Estimates, from a fitted model

# ML-estimated elastic constant C44 [GPa]
Fe0.86Mo0.14 is 109
Al23Rh23Ni54 is 117
LuTe10 is 13.3
KCl0.11Br0.89 is 5.4
SmGe12Ru4 is 62
F2 is 1.66
Ti0.98Nb0.02B1.97 is 264
Ca2SiS4 is 25.2
Gd2C2O7 is 44.7
Ti2Tb2S7 is 44.0
CsBaF3 is 13.8
S0.8H1.2 is 3.03
Ga0.96Sc0.04Se is 10.5
Yb3Ir5 is 67
Re0.62Os0.38 is 205
CsKCl2 is 5.3
I-43d La2Ga0.0884Os2.8576 is 33.1
CrAl is 96
Pd0.99Al0.01 is 73
AgBiRb2Br6 is 7.7
SnNi2Cs2I8 is 5.2
Fe1.95Ti1.05O4 is 45.5
CP is 72